Wherever a method is named below, the value is a machine-learned estimate of what it would give, not a calculation or measurement. Some random noise has been added.

For a system consisting of the Pt_i defect at the interface of Ge(111) with an overlayer of Er$_5$Si$_3$ (Mn5Si3 type) (remark: an idealized interface), the ML-predicted DFT (r2SCAN) bulk-to-interface transfer energy (dopant energy at the best interface site minus that in the semiconductor) is -3.0 eV.
At the ML-predicted DFT (r2SCAN) level, the solute segregation energy (energy with the dopant at its preferred interface site less that with it in the semiconductor) for N at an interstitial site at the Si(110) face beneath a layer of LaGe (remark: an idealized interface) is -2.1 eV.
The ML-predicted DFT (r2SCAN) result for the segregation energy per atom (most stable interface position minus a position inside the semiconductor) of interstitial W at the interface of Hf on Si(110) (remark: an idealized interface) is -3.8 eV.
In the case of Se on a host lattice site where Mg meets SiGe(001) (remark: an idealized interface), the segregation energy per dopant atom from ML-predicted DFT (r2SCAN) is -4.68 eV.
Estimated dopant segregation energy for Rh (fcc) on Si(111) with a substitutional B atom at the interface (remark: an idealized interface) (ML-predicted DFT (r2SCAN)): about -0.9 eV.
Our ML-predicted DFT (r2SCAN) estimate of the segregation energy for Na at an interstitial site placed at the ZrRh$_3$-on-Si(001) interface (remark: an idealized interface) is -1.8 eV.
